1. SrZnOSe (Pbca, No. 61): ML-r2SCAN distance to the next valence band 0.001 eV